Neural-network predictions (not calculations).

Within ML-r2SCAN with HSE06 band edges, Cu on Zr's site in Ag2Zr(SeO3)2F2 [Cmce] (remark: further charges may be stable) is found to have a trap level E_t − E_v (1+/0) of 0.4 eV.

Within ML-r2SCAN with HSE06 band edges, Zr on Sc's site in Ba2ScTaO6 [Fm-3m] (remark: further charges may be stable) is found to have a trap level E_t − E_v (1+/0) of 4.6 eV.

Within ML-DFT-HSE06, the H interstitial in barium metaniobate (BaNb2O6) [P4/m] (remark: further charges may be stable) is found to have a trap level E_t − E_v (1+/0) of 3.5 eV.

A N dopant on a Se site in Ba3InSe4Br [I4/mcm] was studied in ML-r2SCAN+rVV10 with HSE06 band edges (remark: further charges may be stable), where its trap level E_t − E_v (1+/0) equals 1.1 eV.

Within ML-r2SCAN with HSE06 band edges, a Sr dopant on an Ag site in AgSnO(AsO4) [C2/c] (remark: further charges may be stable) is found to have a trap level E_t − E_v (1+/0) of 2.3 eV.

Within ML-r2SCAN with HSE06 band edges, a F dopant on a S site in IrSiS [P2_1/c] (remark: further charges may be stable) is found to have a trap level E_t − E_v (1+/0) of 1.3 eV.

Within ML-DD-RSH-CAM, the H interstitial in Mg2WO5 [C2/c] (remark: further charges may be stable) is found to have a trap level E_t − E_v (1+/0) of 4.4 eV.

Within ML-DFT-HSE06, Ge vacancy in Sr4GeSi [R-3m] (remark: further charges may be stable) is found to have a trap level E_t − E_v (1+/0) of 0.9 eV.

Within ML-DFT-HSE06, O on S's site in BiRhS [P213] (remark: further charges may be stable) is found to have a trap level E_t − E_v (1+/0) of 0.0 eV.

Within ML-r2SCAN with HSE06 band edges, La on Ca's site in CaSiO3 [P21/c] (remark: further charges may be stable) is found to have a trap level E_t − E_v (1+/0) of 6.0 eV.

Within ML-r2SCAN+rVV10 with HSE06 band edges, a P dopant on an Al site in zinc aluminum selenide (ZnAl2Se4) [Pba2] (remark: further charges may be stable) is found to have a trap level E_t − E_v (1+/0) of 1.2 eV.

Within ML-PBE0, an O vacancy in cesium metaborate (CsBO2) [I4/mcm] (remark: further charges may be stable) is found to have a trap level E_t − E_v (1+/0) of 3.9 eV.

The Na self-interstitial in sodium holmium fluoride (NaHoF4) [P4/nbm] was studied in ML-r2SCAN with HSE06 band edges (remark: further charges may be stable; 4f levels left out), where its trap level E_t − E_v (1+/0) equals 8.5 eV.

Within ML-r2SCAN with HSE06 band edges, a S dopant on an O site in barium dititanate (BaTi2O5) [Cmcm] (remark: further charges may be stable) is found to have a trap level E_t − E_v (1+/0) of 1.5 eV.

A Mn dopant on a N site in Sr2CaSbN [R32] was studied in ML-DFT-HSE06 (remark: further charges may be stable), where its trap level E_t − E_v (1+/0) equals 0.6 eV.

Within ML-DFT-HSE06, O vacancy in BaGa2O4 [P21/m] (remark: further charges may be stable) is found to have a trap level E_t − E_v (1+/0) of 3.3 eV.